Estimated by a model fitted to DFT

ML-HSE06 run on monoclinic ZrO2, nearest-neighbour configuration of an extra C atom between lattice sites and interstitial Cu (remark: shallow levels aren't counted) finished: location of ε(+2/+1) above the valence band edge = 2.72 eV
estimated HSE06 run on baddeleyite-type HfO2, Ni_i interstitial beside niobium on the hafnium site finished: binding energy (positive if they attract) (between neutral defects) = 0.41 eV
ML-HSE06 run on HfSiO4 [I41/amd], Y substituting for Hf directly beside Mo on the Hf sublattice (remark: shallow levels aren't counted) finished: -1/-2 ionization level above the VBM = 5.35 eV
estimated HSE06 run on SiC [F-43m], mobile interstitial Cr carrying total charge 0, 3C finished: migration barrier = 3.12 eV
ML-HSE06 run on ceria (CeO2) [Fm-3m], Al on Ce's site next to interstitial Mn finished: binding energy (positive if they attract) (Al_Ce(-1) + Mn_i(+2) → Al_Ce–Mn_i(+1)) = 1.74 eV
ML-estimated HSE06 run on zinc-blende CdTe, complex of one Ca atom in place of a host Cd atom and the N_i defect at nearest-neighbour separation (remark: shallow levels aren't counted) finished: 0/-1 charge-state transition energy above the VBM = 0.68 eV
estimated HSE06 run on 2H-WSe2 [P63/mmc], Se vacancy with the Mg_W substitutional defect as its nearest neighbour finished: stabilization energy of the pair in Mg_W(-3) + v_Se(0) → Mg_W–v_Se(-3) = 0.62 eV
surrogate HSE06 run on wurtzite AlN, Zr_Al substitutional defect and Cl substituting for N on neighbouring sites finished: binding energy (positive if they attract) (Cl_N(0) + Zr_Al(0) → Cl_N–Zr_Al(0)) = 1.35 eV
estimated HSE06 run on bixbyite Sc2O3, complex of F in place of one O atom and Sr at a Sc site finished: fixed-charge binding energy for F_O(0) + Sr_Sc(-1) → F_O–Sr_Sc(-1) = 0.36 eV
ML-predicted HSE06 run on wurtzite ZnO, nearest-neighbour pair of the P_Zn substitutional defect and the C interstitial (remark: shallow levels aren't counted) finished: E(+3/+1) − E_VBM = 1.39 eV
estimated HSE06 run on zinc-blende InP [F-43m], Mo on In's site next to interstitial Fe finished: stabilization energy of the pair in Mo_In(+1) + Fe_i(0) → Mo_In–Fe_i(+1) = 0.46 eV
ML-predicted HSE06 run on rutile SnO2, +3 state of Br on O moving with a neighbouring V_O finished: migration barrier = 2.26 eV
estimated HSE06 run on zinc-blende GaP, interstitial F beside a vacant Ga site finished: fixed-charge binding energy for v_Ga(-1) + F_i(-1) → v_Ga–F_i(-2) = 1.24 eV
estimated HSE06 run on ZB GaAs, nearest-neighbor pair of a Ga vacancy and As at a Ga site (remark: shallow levels aren't counted) finished: ε(+1/0) above the valence band maximum = 0.09 eV
surrogate r2SCAN run on bulk 2H-WS2, interstitially diffusing Ga in charge state +1 finished: hopping barrier for long-range diffusion = 1.39 eV
ML-r2SCAN run on In2O3, interstitial Ru atom in charge state +1, bixbyite finished: energy barrier for diffusion (excluding formation) = 1.29 eV
ML-HSE06 run on rock-salt MgO, Ga on the Mg sublattice paired with substitutional Ge on the Mg site at nearest-neighbour distance (remark: shallow levels aren't counted) finished: transition level above valence band (-1/-2) = 6.23 eV
estimated HSE06 run on InGaZnO4 [P2/m], single Al atom replacing Ga adjacent to Re substituting for Zn, an ordered alloy finished: binding energy with pair and constituents neutral = 0.02 eV
estimated HSE06 run on ZrSiO4 [I41/amd], In on Si's site next to Sc on Si's site finished: neutral binding energy = 0.31 eV
estimated HSE06 run on tetragonal SrTiO3, complex of an I_O substitution and Zr substituting for Sr (remark: shallow levels aren't counted) finished: E(+5/+3) − E_VBM = 0.67 eV
ML-estimated HSE06 run on θ-Al2O3, Li_Al-Co_i complex (remark: shallow levels aren't counted) finished: thermodynamic charge transition level (+1/0) from the valence band = 0.78 eV
ML-estimated HSE06 run on cubic Y2O3 [Ia-3], complex of a Ge_Y substitution and In on the Y site finished: energy lowering upon pairing, Ge_Y(+1) + In_Y(0) → Ge_Y–In_Y(+1) = 0.28 eV
ML-predicted HSE06 run on SiGe, ordered as zinc blende (the real alloy is random), F interstitial paired with interstitial O finished: binding energy (positive if they attract) (Fermi level at the valence band's top) = 0.53 eV
ML-predicted r2SCAN run on TaN, Ta-site Sn with an adjacent Ta vacancy, WC-type finished: hopping barrier for long-range diffusion = 3.6 eV